Calculated results with some random noise added

At the approximate r2SCAN level, diffusing Au interstitials in charge state +1 in Sc2O3 (bixbyite) shows a migration energy (in all three dimensions) of 1.37 eV.

According to approximate r2SCAN, the Al_Au–V_Au complex in Au (fcc) has a hopping barrier for long-range diffusion (in all three dimensions) of 0.33 eV.

At the approximate r2SCAN level, Al-site Hf with an adjacent Al vacancy, q = -2 in Al2O3 (corundum) shows an activation energy for migration (within the (0 0 1) plane) of 2.63 eV.

At the approximate r2SCAN level, Si in interstitial configuration [+4] in La2O3 (hexagonal) (remark: The lowest form's or the saddle's largest moves, in the smaller cell and then in HSE06, add up to over 0.8 Å, so HSE06's value is less sure) shows a migration barrier (within the (0 0 1) plane) of 2.41 eV.

At the approximate HSE06 level, the +3 state of B interstitial in rutile TiO2 shows a migration barrier (along [0 0 1]) of 0.53 eV.

According to approximate r2SCAN, N migration by the interstitial mechanism in GeO2 (P3121) (α-quartz, charge -1) has a kinetic barrier to long-range diffusion (in all three dimensions) of 1.82 eV.

At the approximate HSE06 level, F migration by the interstitial mechanism in Si2N2O (Cmc21) (orthorhombic, charge -1) shows a migration barrier (along [0 0 1]) of 0.71 eV.

According to approximate r2SCAN, interstitially diffusing Pd with charge 0 in BAs (zinc-blende) has a migration enthalpy (in all three dimensions) of 0.99 eV.

At the approximate r2SCAN level, Co migration by the vacancy mechanism in TaN (P-6m2) (WC-type, on Ta's site, paired with a vacancy of Ta) shows a migration barrier (within the (0 0 1) plane) of 2.31 eV.

According to approximate HSE06, mobile interstitial Ta in the +2 charge state in wurtzite GaN (unpaired electrons: 1) has a migration barrier (within the (0 0 1) plane) of 1.59 eV.

According to approximate r2SCAN, interstitial H diffusion in LaAlO3 (R-3c) (rhombohedral, charge +1) has an energy barrier for diffusion (excluding formation) (in all three dimensions) of 0.73 eV.

According to approximate r2SCAN, Au atom at an interstitial site in the -1 charge state in SiGe, ordered as zinc blende (the real alloy is random) has a migration barrier (in all three dimensions) of 1.19 eV.

At the approximate r2SCAN level, interstitially diffusing F [-1] in GaAs (F-43m) (zinc-blende) shows a migration barrier (in all three dimensions) of 1.25 eV.

At the approximate r2SCAN level, arsenic migration by the vacancy mechanism in Si (Fd-3m) (diamond-cubic, on Si's site, paired with a vacancy of Si, charge 0, unpaired electrons: 1) shows a long-range migration barrier (in all three dimensions) of 1.7 eV.

At the approximate r2SCAN level, Cd-site Cu with an adjacent Cd vacancy, q = -3 in CdTe (zinc-blende) (remark: The guest and the vacancy have formal charges of one sign, so they may repel, and be kept together only by the definition) shows a diffusion barrier (in all three dimensions) of 0.72 eV.

According to approximate r2SCAN, the +1 state of Cu on interstitial sites in Y2O3 (Ia-3) (bixbyite) (remark: The test that the top is a first-order saddle didn't settle) has a long-range migration barrier (in all three dimensions) of 0.75 eV.